# Estimates from a network trained on simulations for known or invented materials (not calculations)

MnNbP2O6 (P-1, no. 2) (300 K) was studied in ML-r²SCAN+U, where its isotopically pure lattice thermal conductivity equals 4 W/(m K).
VN on H-terminated diamond(001) was studied in ML-r2SCAN, where its interface energy equals 1.7 J/m².
ScSe2Cl2 (I4/mmm, no. 139) was studied in ML-HSE06, where its estimated band gap equals 0.0 eV.
Within ML-r²SCAN with HSE06 band edges, the Li interstitial in Hf2SiO6 (P-1, no. 2) (growth conditions most conducive to defect formation) (remark: further charges may be stable) is found to have a formation energy with Fermi level in mid gap of -0.2 eV.
Within ML-r²SCAN+rVV10 with HSE06 band edges, P-site B in MgBeSi2P4 (I-42m, no. 121) (remark: further charges may be stable) is found to have a transition level above valence band (0/-1) of 0.8 eV.
Ca in Al at 450 K was studied in ML-r2SCAN, where its free energy of segregation to grain boundaries equals -1.1 eV.
amorphous Zr76Al13Ge11 oxide was studied in ML-r2SCAN (remark: a learned potential made the glass), where its static dielectric constant equals 20.
CaSrScGaSnO3(013) (Pm, no. 6) was studied in ML-r2SCAN, where its surface energy equals 0.8 J/m².
Within ML-r²SCAN+U, with HSE06's ε∞, SrVSbO6 (P-31c, no. 163) is found to have a static dielectric constant of 19.
Pd(111)/K-terminated KMgF3(001) was studied in ML-r²SCAN+rVV10 (remark: this method failed a lab check), where its work of separation equals 0.4 J/m².
Ba7Pd(AlO3)6 (R-3, no. 148) was studied in ML-r2SCAN, where its static dielectric constant equals 13.
Al(111)/BaO-terminated BaSnO3(001) was studied in ML-r²SCAN+rVV10 with HSE06 band edges, where its electron barrier equals -0.7 eV.
Ti(0001)/AlF3(10−10) was studied in ML-r²SCAN+rVV10 with HSE06 band edges, where its electron barrier equals 3.3 eV.
Within ML-r²SCAN+rVV10, the (01-11) surface of Sc3Ir2Bi (P-3m1) is found to have a surface energy of 1.2 J/m².
Within ML-r²SCAN+rVV10, monolayer GaTe on Nb2CS2 is found to have a unrelaxed work of separation of 0.3 J/m².
Within ML-r2SCAN, ThPd2Ge2 (I4/mmm, no. 139) is found to have a resistivity at 300 K of 23 μΩ cm.
Mn2TiS6(100) (C2/m, no. 12) (from the bulk band edges) was studied in ML-HSE06, where its ionization potential equals 6.3 eV.
Pr2NbSbO8 (I-4m2, no. 119) was studied in ML-r2SCAN (remark: 4f levels left out), where its estimated band gap equals 4.1 eV.
Within ML-r2SCAN, amorphous Bi59Pb25Si16 oxide (remark: a learned potential made the glass) is found to have a static dielectric constant of 21.
Pb29.3La11.8Sc6.1O45.9N6.9 glass was studied in ML-r²SCAN+rVV10 (remark: a learned potential made the glass), where its Young's modulus equals 42 GPa.
UCrCu5Re2Ir6 (P3m1, no. 156) was studied in ML-r2SCAN, where its plasma frequency equals 2.9 eV.
Within ML-r2SCAN, ZnCd2Te3 (Cc) is found to have a shear modulus of 17 GPa.
Within an ML model of a dielectric-dependent hybrid with spin–orbit coupling, KTaO3/YLuO3 on SrTiO3(001) (remark: this method failed a lab check) is found to have a hole barrier from the first layer into the second of -0.6 eV.
Within ML-r²SCAN0, Gd2W3O12 (P-421m, no. 113) is found to have an electronic permittivity of 2.8.